CaCuAu11 in C2/m
functional: ML-r²SCAN
predicted energy gap: 0.0 eV

Pnma YCuS2(100) on F-43m Li2AgSb(110)
functional: ML-r²SCAN+rVV10 with HSE06 band edges
valence band offset Ev(YCuS2) − Ev(Li2AgSb): -2.4 eV

Al0.64Si0.2B0.16O0.291N0.873 glass
functional: ML-r²SCAN
remark: a learned potential made the glass
static dielectric constant: 9

Y3Ga2Si2 in Immm
functional: ML-r²SCAN
remark: without LO-TO splitting
highest-frequency Γ mode without LO–TO splitting: 370 cm-1

Al0.5625Ga0.4375As0.3125P0.6875/Mg0.5625Cd0.4375S heterojunction (substrate: GaAs(001))
functional: ML-HSE06 + spin-orbit coupling
remark: this method failed a lab check
valence band offset Ev(Al0.5625Ga0.4375As0.3125P0.6875) − Ev(Cd0.4375Mg0.5625S): 1.6 eV

CdTe(110)/Pd5B2 interface
functional: ML-r²SCAN
interface energy per unit area: 0.6 J/m²

Pm-3m NiAl(111) on Fm-3m GeTe(110)
functional: ML-r²SCAN+rVV10 with HSE06 band edges
remark: this method failed a lab check
electron Schottky barrier: 0.3 eV

arsenic in R-3m, dilute Ru impurity
functional: ML-r²SCAN+rVV10
solution energy relative to the elemental solute: 0.8 eV

Na3PuSc3Se4S4 in R-3m
functional: ML-HSE06
predicted energy gap: 1.5 eV

Ia-3 La2O3(110) on P63/mmc AgCoO2(0001)
functional: ML-r²SCAN+rVV10 with HSE06 band edges
valence band offset Ev(La2O3) − Ev(AgCoO2): -1.4 eV

GaP(001)/La2Ni3 interface
functional: ML-r²SCAN
interface energy per unit area: -1.9 J/m²

La9B4S14Cl15O34 in C2/m
functional: ML-r²SCAN+rVV10
hole effective mass mh*: 13 m_0

Sr5Nb4O15 in P-3m1
functional: ML-HSE06
predicted energy gap: 4.1 eV

AgNUTe3 in P21/m
functional: ML-HSE06
predicted energy gap: 0.0 eV

Sr2(Se2O5)(SeO3) in P-1, (011) surface, from the bulk band edges
functional: ML-HSE06
valence band maximum below the vacuum level: 7.0 eV

Ti6MnC6N in R-3, (0001) surface
functional: ML-r²SCAN
γ_surf: 2.6 J/m²

double-layer SbTeO4(OH)
functional: ML-r²SCAN+rVV10
remark: this method failed a lab check
work of separation: 0.43 J/m²

Fddd Sc2Se3(001) on Pnma ScAlO3(001)
functional: ML-r²SCAN+rVV10 with HSE06 band edges
valence band offset Ev(Sc2Se3) − Ev(ScAlO3): 2.6 eV

interface between Re(0001) and BaO-terminated BaZrO3(001) (cubic perovskite structure)
functional: ML-r²SCAN+rVV10
remark: this method failed a lab check
work of separation: 0.9 J/m²

(001) FeMoB2 surface in Amm2
functional: ML-RPBE
E_ads(O) from RPBE: -0.3 eV

As53Te47 glass
functional: ML-r²SCAN+rVV10
remark: a learned potential made the glass
energy of formation: 0.1 eV per atom

Ga0.5In0.5As/Ga0.625In0.375As heterojunction (substrate: GaAs(110))
functional: ML-HSE06 + spin-orbit coupling
remark: this method failed a lab check
conduction band offset Ec(In0.375Ga0.625As) − Ec(In0.5Ga0.5As): 0.0 eV

73.9La2O3-26.1SrO glass (mol%)
functional: ML-r²SCAN+rVV10
remark: a learned potential made the glass
Young's modulus (Y): 69 GPa

Zr2Sb in C2/m
functional: ML-r²SCAN
room-temperature resistivity: 70 μΩ·cm